Estimated by a model fitted to DFT

surrogate r2SCAN+rVV10 gives Rh(100) deposited on LaZn5(0001) a work of separation of 4.4 J/m².